Estimated by a model fitted to DFT

formula	theory	work of separation W_sep [J m⁻²]
P4132 Ta3Al2C(100) on Im-3m Mo(100)	estimated r²SCAN+rVV10	5.93